Machine-learning estimates, not calculations

{"formula": "Ti₉Se₂(010) (Pbam) grown on TbZn(110) (Pm3̄m)", "xc": "estimated r2SCAN+rVV10", "ideal work of separation [J/m²]": 2.36}
{"formula": "Ni(100) (Fm3̄m) grown on WSe₂(0001) (P6₃/mmc)", "xc": "estimated r2SCAN+rVV10", "remark": "this method failed a lab check: work of separation", "ideal work of separation [J/m²]": 1.3}
{"formula": "Rb₂PtCl₆(111) (Fm3̄m) grown on TbPO₄(100) (I4₁/amd)", "xc": "estimated r2SCAN+rVV10", "ideal work of separation [J/m²]": 0.51}
{"formula": "Pt₂Si(112) (I4/mmm) grown on Bi₂S₃(100) (Pnma)", "xc": "estimated r2SCAN+rVV10", "remark": "this method failed a lab check: work of separation", "ideal work of separation [J/m²]": 0.9}
{"formula": "C(110) (Fd3̄m) grown on BaTiF₆(011̄2) (R3̄m)", "xc": "estimated r2SCAN+rVV10", "ideal work of separation [J/m²]": 0.4}
{"formula": "IrSi(011) (Pnma) grown on RbSmS₂(0001) (R3̄m)", "xc": "estimated r2SCAN+rVV10", "remark": "this method failed a lab check: work of separation", "ideal work of separation [J/m²]": 0.35}
{"formula": "P63/mmc Ru(0001) on P63/mmc Ti2GaC(0001)", "xc": "estimated r2SCAN+rVV10", "ideal work of separation [J/m²]": 5.63}
{"formula": "Ca(111)/SiC(110) (zinc blende type) stack", "xc": "estimated r2SCAN+rVV10", "remark": "this method failed its lab check", "ideal work of separation [J/m²]": 2.35}
{"formula": "TaSb₂(101̄) (C2/m) grown on HfMo₂(100) (Fd3̄m)", "xc": "estimated r2SCAN+rVV10", "ideal work of separation [J/m²]": 2.97}
{"formula": "NbN(100) (Fm3̄m) grown on Zr₅Te₄(100) (I4/m)", "xc": "estimated r2SCAN+rVV10", "ideal work of separation [J/m²]": 0.69}
{"formula": "NbGa₃(101) (I4/mmm) grown on Mg₃Nb₆O₁₁(101̄0) (P3̄m1)", "xc": "estimated r2SCAN+rVV10", "remark": "this method failed a lab check: work of separation", "ideal work of separation [J/m²]": 1.86}
{"formula": "R32 Ni3S2(21-31) on I4/mmm La2O2Te(103)", "xc": "estimated r2SCAN+rVV10", "remark": "this method failed a lab check: work of separation", "ideal work of separation [J/m²]": 0.72}
{"formula": "F-43m GaAs(110) on P3121 BaZnO2(01-12)", "xc": "estimated r2SCAN+rVV10", "ideal work of separation [J/m²]": 1.26}
{"formula": "TiPtGe(100) (F4̄3m) grown on Na₃P(0001) (P6₃/mmc)", "xc": "estimated r2SCAN+rVV10", "ideal work of separation [J/m²]": 1.43}
{"formula": "Nb(100) (Im3̄m) grown on Mg₂Si(110) (Fm3̄m)", "xc": "estimated r2SCAN+rVV10", "remark": "this method failed a lab check: work of separation", "ideal work of separation [J/m²]": 2.55}
{"formula": "Pt₂Te₃(0001) (R3̄m) grown on ScAl₃(111) (Pm3̄m)", "xc": "estimated r2SCAN+rVV10", "ideal work of separation [J/m²]": 0.99}